A fitted model's guesses:

| Compound | Method | Free energy change per solute atom on segregation from the bulk to grain boundaries [eV] |
|---|---|---|
| Sn in Pd at 550 K | ML-r²SCAN | -0.25 |
| Sr-doped Ag at 550 K | ML-r²SCAN | -0.92 |
| In in Al at 500 K | ML-r²SCAN | -0.51 |
| Br-doped Au at 800 K | ML-r²SCAN | -0.54 |
| Cr-doped Mo at 600 K | ML-r²SCAN | -0.40 |
| Sc-doped Ir at 650 K | ML-r²SCAN | -0.60 |
| H-doped Ni at 500 K | ML-r²SCAN | -0.29 |
| Mn-doped Cu at 850 K | ML-r²SCAN | -0.23 |
| B-doped Ni at 800 K | ML-r²SCAN | -1.59 |
| Os-doped Ni at 850 K | ML-r²SCAN | -0.15 |
| Al-doped Ta at 900 K | ML-r²SCAN | -0.62 |
| In in Mo at 400 K | ML-r²SCAN | -0.95 |
| I-doped Cu at 450 K | ML-r²SCAN | -1.31 |
| Re in Cu at 450 K | ML-r²SCAN | -0.27 |
| B-doped Al at 800 K | ML-r²SCAN | -0.77 |
| S in Rh at 750 K | ML-r²SCAN | -1.54 |
| Rh-doped Al at 850 K | ML-r²SCAN | -0.51 |
| Co in Ti at 600 K | ML-r²SCAN | -0.66 |
| Mo-doped hcp-Co at 550 K | ML-r²SCAN | -0.25 |
| Zr-doped Au at 500 K | ML-r²SCAN | -0.21 |
| S in Co at 550 K | ML-r²SCAN | -1.06 |
| O-doped Pt at 900 K | ML-r²SCAN | -0.46 |
| Mg-doped Cu at 900 K | ML-r²SCAN | -0.44 |
| Zn-doped Ni at 900 K | ML-r²SCAN | -0.17 |